Properties predicted by machine learning for possibly hypothetical materials (not first-principles results).

[ML-r2SCAN+rVV10 with HSE06 band edges] Fm-3m Th(111) on I41/amd LuPO4(100) (remark: this method failed a lab check): Schottky barrier Φn = 2.61 eV